Surrogate-model predictions for materials that may not exist (not simulated directly):

GaN channel with an a-Hf₀.₇P₀.₃O₁.₃₁N₀.₅₆ dielectric; ML-r2SCAN with hybrid band edges (remark: a learned potential made the glass; this method failed a lab check); electron barrier 1.94 eV